Approximate values from a learned model for materials that may not exist (not first-principles results):

ML-DFT (r2SCAN) run on LaS/AlN (0001) stack finished: interface energy = 1.71 J/m²
ML-DFT (r2SCAN) run on IrSi/GaAs (110) stack finished: interface energy = 1.35 J/m²